Estimated by a model fitted to DFT

germanium, substitutional lanthanum on the germanium sublattice paired with an oxygen interstitial
functional: ML-estimated HSE06
binding energy (positive if they attract) (La_Ge(+1) + O_i(0) → La_Ge–O_i(+1)): 0.91 eV

zinc-blende ZnS (F-43m), Fe at a Zn site next to a W atom occupying a Zn site
functional: surrogate HSE06
binding energy associated with Fe_Zn(0) + W_Zn(+1) → Fe_Zn–W_Zn(+1): 0.21 eV

wurtzite GaN, Ni at a site normally held by Ga as a nearest neighbour of Y at a site normally held by Ga
functional: surrogate HSE06
fixed-charge binding energy for Ni_Ga(+1) + Y_Ga(0) → Ni_Ga–Y_Ga(+1): 0.18 eV

zinc-blende GaAs, substitutional Ti on the Ga site immediately neighbouring As at a site normally held by Ga
functional: ML-predicted HSE06
neutral-state association energy: 0.21 eV

anatase TiO2, nearest-neighbour pair of the Sn-on-Ti substitution and the Li interstitial
functional: estimated HSE06
binding energy of the +1 complex: 0 eV

hafnon, HfSiO4, F on O's site next to Mg on Hf's site
functional: surrogate HSE06
pair binding energy for a Fermi level at the valence band's top: 0.28 eV

zircon (ZrSiO4), iron atom occupying a zirconium site next to sulfur on the oxygen site
functional: ML-estimated HSE06
binding energy, neutral complex from neutral partners: 1.41 eV

cuprite Cu2O, Mo_Cu-C_i pair
functional: ML-HSE06
binding energy (Fermi level at mid-gap): 1.11 eV

4H-SiC, Cl_C-F_C pair
functional: ML-predicted HSE06
binding energy for Cl_C(+1) + F_C(+1) → Cl_C–F_C(+2): 1.2 eV

polar orthorhombic HfO2 (Pca21), first-neighbour pair formed by the O-on-Hf substitution and one Al atom in place of a host Hf atom
functional: ML-predicted HSE06
energy released by the reaction Al_Hf(-1) + O_Hf(-5) + 2 e⁻ → Al_Hf–O_Hf(-8): 0.22 eV

β-Si3N4 (P63/m), Hf at a site normally held by Si paired with S occupying one N site at nearest-neighbour distance
functional: ML-estimated HSE06
stabilization energy of the pair in Hf_Si(-1) + S_N(-1) → Hf_Si–S_N(-2): 0.69 eV

bulk 2H-WS2, Mg_W-Ti_W pair
functional: estimated HSE06
binding energy (positive if they attract) (between neutral defects): 0.65 eV

HfZrO4 (Pc), C at an O site paired with Li in place of one Hf atom, an ordered alloy
functional: ML-HSE06
binding energy (positive if they attract) (C_O(0) + Li_Hf(-3) → C_O–Li_Hf(-3)): 0.57 eV

zinc-blende InP (F-43m), one Li atom in an interstitial position immediately neighbouring the Nb-on-In substitution
functional: surrogate HSE06
reaction energy gain for Nb_In(+1) + Li_i(+1) → Nb_In–Li_i(+2): -0.25 eV

2H-WSe2 (P63/mmc), complex of a Mo_W substitution and silicon replacing a selenium atom
functional: ML-predicted HSE06
Fermi-level-dependent binding energy at the conduction band's bottom: -0.16 eV

zinc-blende CdTe, complex of arsenic in place of one cadmium atom and an extra, interstitial oxygen atom
functional: ML-HSE06
binding energy of the pair in charge state -1: 0.28 eV

2H-MoS2, Re atom occupying a Mo site beside F in place of one S atom
functional: estimated HSE06
complex binding energy with E_F at mid-gap: 0.11 eV

sphalerite ZnSe, interstitial Be next to interstitial H
functional: ML-predicted HSE06
neutral complex dissociation energy: 2.34 eV

cubic BN, extra H atom between lattice sites with Ca at a site normally held by B as its nearest neighbour
functional: estimated HSE06
binding energy (positive if they attract) (between neutral defects): 5.48 eV

monoclinic ZrO2, single Ba atom replacing Zr and a single C atom replacing O on neighbouring sites
functional: ML-estimated HSE06
fixed-charge binding energy (q = +2): 3.06 eV

rhombohedral LaAlO3 (R-3c), Sn on La's site next to a vacancy of O
functional: surrogate HSE06
binding energy for Sn_La(+1) + v_O(0) → Sn_La–v_O(+1): 1.05 eV

wurtzite BeO (P63mc), C on O's site next to Ge on Be's site
functional: ML-HSE06
binding energy of the pair in charge state +4: -1.24 eV

α-quartz SiO2 (P3221), complex of an As_Si substitution and interstitial K
functional: surrogate HSE06
binding energy (positive if they attract) (As_Si(0) + K_i(+1) → As_Si–K_i(+1)): 0.41 eV

zinc-blende SiGe, O substituting for Ge beside substitutional Ga on the Ge sublattice, an ordered alloy
functional: estimated HSE06
binding energy (positive if they attract) (Ga_Ge(-1) + O_Ge(+2) → Ga_Ge–O_Ge(+1)): 0.77 eV